Estimates from a network trained on simulations for real and hypothetical materials (not calculations).

Q: What does ML-r2SCAN+rVV10 give for Imm2 Cu2SnTe3(010) on P3121 Te(10-10) (remark: this method failed a lab check)?
A: The work of separation is 0.30 J/m².

Q: What does ML-r2SCAN+rVV10 give for GaF₃(101̄4)/WSe₂(0001), fit 2 (remark: this method failed a lab check)?
A: The work of separation is 0.20 J/m².

Q: What does ML-r2SCAN+rVV10 give for GdScO₃(100)/Ru(0001) (remark: this method failed a lab check)?
A: The work of separation is 2.04 J/m².

Q: What does ML-r2SCAN+rVV10 give for TiN(100)/cubic ZnS(100) (remark: this method failed a lab check)?
A: The work of separation is 0.92 J/m².

Q: What does ML-r2SCAN+rVV10 give for Bi₂O₂Se(112)/InGaSb₂(100) [zincblende (110)] (remark: this method failed a lab check)?
A: The work of separation is 0.62 J/m².

Q: What does ML-r2SCAN+rVV10 give for Au(111)/hexagonal GaN(0001)A (remark: this method failed a lab check)?
A: The work of separation is 1.98 J/m².

Task: estimate the ML-r2SCAN+rVV10 result for TiO₂(100) (P4₂/mnm)/NaCl(100) (remark: this method failed a lab check).
Answer: work of separation 0.29 J/m²

Task: estimate the ML-r2SCAN+rVV10 result for ZrMo₂(111)/Ge(100) (remark: this method failed a lab check).
Answer: work of separation 3.83 J/m²

Q: What does ML-r2SCAN+rVV10 give for MgSe₂(100)/ThGe(100) (remark: this method failed a lab check)?
A: The work of separation is 1.40 J/m².

Q: What does ML-r2SCAN+rVV10 give for P-3m1 Sc2C(0001) on P-3m1 Ti2O(0001) (remark: this method failed a lab check)?
A: The work of separation is 3.28 J/m².

Task: estimate the ML-r2SCAN+rVV10 result for BaI₂(101)/CdTe(111)B (remark: this method failed a lab check).
Answer: work of separation 0.39 J/m²

Task: estimate the ML-r2SCAN+rVV10 result for Te₄O₉(0001)/V₂GaC(0001) (remark: this method failed a lab check).
Answer: work of separation 3.66 J/m²

Task: estimate the ML-r2SCAN+rVV10 result for CaCl₂(010)/CuAl(001) (remark: this method failed a lab check).
Answer: work of separation 0.64 J/m²

Q: What does ML-r2SCAN+rVV10 give for Fm-3m ScAs(100) on Pnma BeAl2O4(100) (remark: this method failed a lab check)?
A: The work of separation is 1.34 J/m².

Task: estimate the ML-r2SCAN+rVV10 result for GaAs(110)/InBO₃(101̄1) (remark: this method failed a lab check).
Answer: work of separation 0.87 J/m²

Q: What does ML-r2SCAN+rVV10 give for P63/mmc TaS2(0001) on R-3m RbTmO2(0001) (remark: this method failed a lab check)?
A: The work of separation is 0.64 J/m².